About these data: all values are estimated by a machine-learned model of the named method and are neither calculated nor measured. Some random noise has been added.

This section concerns a complex of Y on a host lattice site and S at a site normally held by Ge at nearest-neighbour separation in Ge, whose pair binding energy (energy of the isolated neutral defects minus that of the neutral pair) in ML-HSE06 is 2.2 eV.
Question: For Pt2Si (ThH2 type) on Si(111) with the C_Si substitutional defect at the interface (remark: an idealized interface), what is the segregation energy in ML-r2SCAN? Answer: about 1.6 eV.
Our ML-r2SCAN estimate of the segregation energy (dopant energy at the best interface site minus that inside the semiconductor) for one N atom in place of a host Si atom at the junction of V4As3 and Si(111) (remark: an idealized interface) is -2.3 eV.
If you need the defect-pair binding energy (all species neutral, positive for attraction) for a single Fe interstitial paired with one vanadium atom in an interstitial position at nearest-neighbour distance in silicon, ML-HSE06 gives 1.3 eV.
As for the Co_i defect immediately neighbouring the vanadium interstitial in CeO2, the pair binding strength (energy by which the neutral pair lies below its separate neutral constituents) with ML-HSE06 comes out at 0.7 eV.
The ML-HSE06 value of the pair binding energy (energy of the isolated neutral defects minus that of the neutral pair) for the 1NN complex of the Au_i defect with substitutional Mo on the Al site in zinc-blende AlAs is 0.6 eV.
Q: What is the ML-r2SCAN segregation energy per dopant atom for the In-on-Si substitution sitting between the CuGa2 (relaxed from COD 1524302) film and the Si(111) surface (remark: an idealized interface)? A: about -0.75 eV.
